{"formula": "VPd3Au2", "sg": "Cmmm, No. 65", "xc": "ML-DFT-r2SCAN", "plasma energy ħω_p [eV]": 3.0}
{"formula": "MgZr3Co8", "sg": "R-3, No. 148", "xc": "ML-DFT-r2SCAN", "plasma energy ħω_p [eV]": 2.6}
{"formula": "Tc2Co2Ga", "sg": "Immm, No. 71", "xc": "ML-DFT-r2SCAN", "plasma energy ħω_p [eV]": 4.1}
{"formula": "VMnFe4Si2", "sg": "R-3m, No. 166", "xc": "ML-DFT-r2SCAN", "plasma energy ħω_p [eV]": 1.8}
{"formula": "Ta8WPt2Sn", "sg": "Cccm", "xc": "ML-r2SCAN, from the Fermi surface", "average Drude plasma frequency [eV]": 2.7}
{"formula": "V2Zn3Ga3", "sg": "Pmmm, No. 47", "xc": "ML-DFT-r2SCAN", "plasma energy ħω_p [eV]": 3.7}
{"formula": "Mg2Sc7Ga4Cu2Ni2", "sg": "C2/m, No. 12", "xc": "ML-DFT-r2SCAN", "plasma energy ħω_p [eV]": 2.3}
{"formula": "MnHf4Si2Te4", "sg": "P2/m, No. 10", "xc": "ML-DFT-r2SCAN", "plasma energy ħω_p [eV]": 2.7}
{"formula": "LaMg2Zn2Sn2", "sg": "R-3m, No. 166", "xc": "ML-DFT-r2SCAN", "plasma energy ħω_p [eV]": 4.0}
{"formula": "Ta4As2Ir", "sg": "Pbam, No. 55", "xc": "ML-DFT-r2SCAN", "plasma energy ħω_p [eV]": 2.8}
{"formula": "P8W3Ga", "sg": "Pbam, No. 55", "xc": "ML-DFT-r2SCAN", "plasma energy ħω_p [eV]": 2.4}
{"formula": "BaNdGa2", "sg": "Amm2, No. 38", "xc": "ML-DFT-r2SCAN", "plasma energy ħω_p [eV]": 2.2}
{"formula": "SrLaZn4", "sg": "P6/mmm", "xc": "ML-DFT-r2SCAN", "plasma energy ħω_p [eV]": 3.7}
{"formula": "Ti6Ge3Pd5Pt4", "sg": "Cm", "xc": "ML-DFT-r2SCAN", "plasma energy ħω_p [eV]": 1.7}
{"formula": "Ba3Tb2Zn5Ga4", "sg": "Pm, No. 6", "xc": "ML-DFT-r2SCAN", "plasma energy ħω_p [eV]": 2.4}
{"formula": "Y2TiIr4Ge3", "sg": "P-4m2, No. 115", "xc": "ML-DFT-r2SCAN", "plasma energy ħω_p [eV]": 2.8}
{"formula": "Ba3Ta2O5S2", "sg": "I4/mmm, No. 139", "xc": "ML-DFT-r2SCAN", "plasma energy ħω_p [eV]": 2.8}
{"formula": "Ta4Ti2Al5", "sg": "Ibam, No. 72", "xc": "ML-DFT-r2SCAN", "plasma energy ħω_p [eV]": 2.5}
{"formula": "KNa3Sr8Pd4", "sg": "P-1", "xc": "ML-r2SCAN, from the Fermi surface", "average Drude plasma frequency [eV]": 2.3}
{"formula": "Zn4Ga28Re3Ni21Pd8", "sg": "R-3m, No. 166", "xc": "ML-DFT-r2SCAN", "plasma energy ħω_p [eV]": 3.5}
{"formula": "Er2MgGe2", "sg": "P4/mbm, No. 127", "xc": "ML-DFT-r2SCAN", "plasma energy ħω_p [eV]": 2.8}
{"formula": "VFe5Zn2", "sg": "I4/mmm, No. 139", "xc": "ML-DFT-r2SCAN", "plasma energy ħω_p [eV]": 3.9}
{"formula": "Th2Zr3ScV3Ni9", "sg": "P1", "xc": "ML-DFT-r2SCAN", "plasma energy ħω_p [eV]": 1.9}
{"formula": "EuRhAsF", "sg": "P4/nmm, No. 129", "xc": "ML-DFT-r2SCAN", "plasma energy ħω_p [eV]": 1.5}